Neural-network predictions for real and hypothetical materials (not first-principles results):

monoclinic BaIn₇ (space group P2₁/m) / ML-DFT-r2SCAN / estimated bandgap energy: 0.00 eV
tetragonal CsCdBr₂I(211) surface (space group P4/mmm) / ML-DFT-r2SCAN / ionization energy: 6.53 eV